Neural-network predictions for known or invented materials

With ML-HSE06 hybrid DFT, we obtain for a-Sb₂₅Si₁₀Ge₅Te₂₇Se₃₃ (remark: a learned potential made the glass) an estimated band gap excluding tail states of 1.76 eV.
With ML-HSE06 hybrid DFT, we obtain for monoclinic Hg₈Cd₇SnO₁₆ [C2/m, #12] an estimated bandgap of 0.17 eV.
With ML-r²SCAN with HSE06 band edges, we obtain for substitutional Al on the Zn site in monoclinic ZnV₂O₆ [C2/m, #12] (remark: further charges may be stable) a (0/1+) donor level above the valence band of 2.87 eV.
With ML-HSE06 hybrid DFT, we obtain for cubic Sc₃NbN₄ [Pm3̄m, #221] an estimated bandgap of 0.00 eV.
With ML-r2SCAN meta-GGA, we obtain for orthorhombic Mg₇GeS₅ [Cmcm, #63] a formation energy of -1.29 eV atom⁻¹.
Calculations on the tetragonal BaAl₂Te₄(100)/tetragonal KAgO(101) heterojunction with ML-r²SCAN+rVV10 with HSE06 band edges yield a VBO (BaAl₂Te₄ − KAgO) of -0.59 eV.
Calculations on the GaAs(001)–Ti₃Au interface with ML-r²SCAN with HSE06 band edges (remark: this method failed a lab check) yield an n-type Schottky barrier of 0.53 eV.
With ML-r²SCAN+U, we obtain for hexagonal Na₃Li₂Cu₃Ti₄O₁₂ [P6̄2m, #189] an electron effective mass of 2.29 mₑ.
With ML-r²SCAN with HSE06 band edges, we obtain for a Sb vacancy in orthorhombic Sn₂Sb₂Se₅ [Pnma, #62] (in the growth limit that most favours this defect) (remark: further charges may be stable) a formation energy with the Fermi level at midgap of 0.09 eV.
With ML-r²SCAN+rVV10, we obtain for P-3m1 MgCl2(0001) on P63mc MoN(10-11), fit 3 (remark: this method failed a lab check) an ideal work of separation of 0.42 J/m2.
With ML-r2SCAN meta-GGA, we obtain for Y4PSeS2 [P2/m] an estimated bandgap of 0.00 eV.
Calculations on the CuPd(110)/HfO₂(210) (polar orthorhombic hafnia type) interface with ML-r²SCAN+rVV10 (remark: this method failed a lab check) yield an ideal work of separation of 1.43 J/m2.